Estimated by a model fitted to DFT

Compound	Space group	Case	Method	Remark	Result
zinc-blende SiGe	F-43m	Au at a Ge site paired with substitutional B on the Ge sublattice, an ordered alloy	estimated HSE06	shallow levels aren't counted	-1/-2 charge-state transition energy above the VBM 0.65 eV
diamond cubic Si	-	Pt at a Si site next to a Cl atom at an interstitial site	ML-estimated HSE06	shallow levels aren't counted	location of ε(+1/0) above the valence band edge 0.58 eV
zircon-type HfSiO4	-	P_O-Sc_Si pair	surrogate HSE06	-	association energy for P_O(-1) + Sc_Si(-1) → P_O–Sc_Si(-2) -0.52 eV
wurtzite ZnO	-	sodium at a zinc site paired with substitutional sodium on the zinc sublattice	ML-estimated HSE06	shallow levels aren't counted	thermodynamic -1/-2 level above the valence band 0.49 eV
monoclinic Ga2O3	-	extra N atom between lattice sites adjacent to In occupying one Ga site	estimated HSE06	shallow levels aren't counted	transition level above valence band (+1/0) 2.31 eV
HfZrO4	Pc	complex of a Lu atom occupying a Hf site and a Se atom occupying an O site, an ordered alloy	ML-estimated HSE06	shallow levels aren't counted	transition level below conduction band (-1/-3) 0.06 eV
cubic GaAs	-	complex of Li at a site normally held by Ga and the Cu-on-Ga substitution at nearest-neighbour separation	estimated HSE06	-	binding energy (positive if they attract) (Cu_Ga(-1) + Li_Ga(-2) → Cu_Ga–Li_Ga(-3)) -0.38 eV
cubic Y2O3	Ia-3	F on O's site next to P on Y's site	estimated HSE06	-	pair binding energy (F_O(+1) + P_Y(-2) → F_O–P_Y(-1)) 1.26 eV
α-Al2O3	R-3c	Be_Al-Hf_Al pair	estimated HSE06	shallow levels aren't counted	+1/0 level, VBM-referenced 0.74 eV
crystalline InGaZnO4, with Ga and Zn ordered in rows	-	Nb_Ga-V_Zn complex	ML-predicted HSE06	-	binding energy (positive if they attract) (Nb_Ga(+2) + v_Zn(-2) → Nb_Ga–v_Zn(0)) 1.8 eV
diamond	-	Li at an interstitial site and Co at a site normally held by C side by side	ML-predicted HSE06	-	E_B (neutral) 4.25 eV
monoclinic HfO2	P21/c	Sn on Hf's site next to interstitial H	estimated HSE06	shallow levels aren't counted	-1/-3 level relative to the VBM 4.81 eV